Machine-learning estimates, not calculations

gadolinium niobate (010) on a boron suboxide (01-12) substrate | ML-predicted r2SCAN+rVV10 | interfacial work of separation 2.7 J/m2
NbIr(101) on a tin dioxide (101) substrate | ML-predicted r2SCAN+rVV10 (remark: this method failed a lab check: work of separation) | interfacial work of separation 3.4 J/m2
LaRu2(100) on a molybdenum trioxide (100) substrate | ML-predicted r2SCAN+rVV10 (remark: this method failed a lab check: work of separation) | interfacial work of separation 3.4 J/m2
Fm-3m LaSb(100) on Pnma BaSi2O5(100) | ML-predicted r2SCAN+rVV10 (remark: this method failed a lab check: work of separation) | interfacial work of separation 0.5 J/m2
dititanium oxide (10-10) on a CoPt(100) substrate | ML-predicted r2SCAN+rVV10 | interfacial work of separation 5.1 J/m2
V6Si5(110) on a CaMg2Bi2(10-11) substrate | ML-predicted r2SCAN+rVV10 (remark: this method failed a lab check: work of separation) | interfacial work of separation 1.4 J/m2
dinickel boride (110) on a copper germanium telluride (010) substrate | ML-predicted r2SCAN+rVV10 | interfacial work of separation 2.1 J/m2
lead(111) on C49-type titanium disilicide (010) | ML-predicted r2SCAN+rVV10 (remark: this method has passed no lab check, and failed one on pairs that react) | interfacial work of separation 1.3 J/m2
hexagonal molybdenum disulfide (0001) on a beryllium silicon nitride (100) substrate | ML-predicted r2SCAN+rVV10 | interfacial work of separation 0.4 J/m2
magnesium tantalate (100) on a tin telluride (100) substrate | ML-predicted r2SCAN+rVV10 | interfacial work of separation 0.6 J/m2
Pb(001) on NbN(001) (rock salt structure) | ML-predicted r2SCAN+rVV10 (remark: this method has passed no lab check, and failed one on pairs that react) | interfacial work of separation 1 J/m2
yttrium diboride (11-20) on a strontium orthotitanate (001) substrate | ML-predicted r2SCAN+rVV10 (remark: this method failed a lab check: work of separation) | interfacial work of separation 1.6 J/m2
yttrium scandate (100) on a BST50(100) [perovskite (110)] substrate | ML-predicted r2SCAN+rVV10 | interfacial work of separation 2.7 J/m2
trinickel boride (010) on a Pd5B2(201) substrate | ML-predicted r2SCAN+rVV10 | interfacial work of separation 4.3 J/m2
lanthanum hexaboride (111) on a ScPd3(111) substrate | ML-predicted r2SCAN+rVV10 | interfacial work of separation 3.5 J/m2
barium(110) on tantalum pentoxide (110) | ML-predicted r2SCAN+rVV10 (remark: this method failed a lab check: a work of adhesion's change between two substrates) | interfacial work of separation 1.7 J/m2